Estimates, from a fitted model

# ML-estimated thermal conductivity [W m⁻¹ K⁻¹]
Cu2EuRb6Sb2As2 | 0.77
AgSb0.75As0.25Se2 | 0.368
Mg2BaN2 | 4.45
Cd4Ge2MoS10 | 1.20
K2La2ZnSi4O13 | 1.62
Ag5KTe3 | 0.210
WI4O | 0.89
Ag4O10Te3 | 1.52
rhombohedral Ca1.008Mg0.984Fe0.005Mn0.0028Cu0.0002C2O6 (#148) | 5.8
Ag3NbS3.93O0.07 | 0.89
RuGe2 | 6.1
ZrSbRu | 9.3
H4CSe2N2O4F2 | 1.06
Yb0.99Nd0.01PO4 | 5.3
Sb3P5PtS18 | 2.04
Nd4N2O3 | 2.27
H2TiO3 | 2.97
ZrSb3 | 11.0
Ir0.25Se0.75 | 4.75
Ag3Tl10Te12 | 4.35
EuHS2 | 2.52
Ba2Mg3ZnSb4 | 1.73
Re3S4Cl | 2.32
Yb1.84Sc0.16Si2O7 | 4.29
rhombohedral Ca1.004Mg0.982Fe0.011Mn0.0029Ba0.0001C2O6 (#148) | 5.7
Nb0.94Ti0.06N | 33.5
Zr0.79Ti0.21CoSb | 11.6
In0.03Al0.97Sb | 22.2
BiPO3 | 2.00
Al0.34Ga0.66As | 12.7
Zr0.99Te0.01O2 | 6.9
SeI4 | 0.62